Surrogate-model predictions

{"formula": "silicon", "case": "P-Mo pair (P_Si–Mo_Si)", "xc": "ML-HSE06", "E_bind for Mo_Si (q = +1) + P_Si (q = +1) ⇌ (Mo_Si–P_Si) (q = +2) (energy cost of separating the pair) [eV]": -0.21}
{"formula": "tungstenite (tungsten disulphide)", "sg": "P6_3/mmc, no. 194", "case": "F-vacancy pair (F_i–Vac_W)", "xc": "ML-predicted HSE06", "E_bind for neutral pair from neutral constituents (energy cost of separating the pair) [eV]": 0.95}